the a-ZrO2/crystalline Re3MoC4 interface was studied in ML-r2SCAN (remark: a learned potential made the glass), where its work of separation W_sep without relaxation equals 2.0 J/m2.